Estimated by a model fitted to DFT

With surrogate hybrid DFT (HSE06), we obtain for a defect pair of calcium on the aluminum site and barium on the aluminum site in aluminum nitride (remark: shallow levels aren't counted) a transition level above valence band (0/-1) of 1.42 eV.
With ML-predicted hybrid DFT (HSE06), we obtain for Mg on Zn's site next to interstitial N in zinc-blende ZnSe in F-43m (remark: shallow levels aren't counted) a transition level above valence band (+1/0) of 0.52 eV.
Calculations on a defect pair of tungsten on the hafnium site and phosphorus on the hafnium site in HZO in No. 7 (ordered mixed crystal) with ML-hybrid DFT (HSE06) (remark: shallow levels aren't counted) yield a transition level above valence band (+1/-1) of 4.25 eV.
Calculations on a defect pair of nitrogen on the oxygen site and indium on the lanthanum site in A-lanthanum(III) oxide with ML-predicted hybrid DFT (HSE06) (remark: shallow levels aren't counted) yield a transition level above valence band (-1/-3) of 4.85 eV.